Estimates, from a fitted model

Columns: ML-estimated high-frequency dielectric constant; ML-estimated formation enthalpy [eV/atom]; ML-estimated shear modulus [GPa]; ML-estimated hardness [gigapascals]; ML-estimated Young's modulus [GPa]
Bi3SbSeI10: 8.3 -0.36 7.7 0.63 20
C6.4SH7O1.6: 2.97 -0.16 5.4 1.47 14
K4Sn3Pd6Se11 (potassium tin palladium selenide): 7.7 -0.66 11.0 1.46 29
Ge3P4: 11.9 -0.09 36.6 6.5 90
SrYO3 (strontium yttrium oxide): 3.75 -3.31 56 6.1 140
K5GeP3: 5.6 -0.53 10.2 1.84 26
Al2NiS4 (aluminum nickel sulfide): 6.0 -1.13 29.8 4.55 76
In6I7 (indium iodide): 8.0 -0.50 8.1 0.387 21